RaSrGa4O8 [Imm2], at 300 K; ML-r²SCAN; median τph (heat carriers): 9.7 ps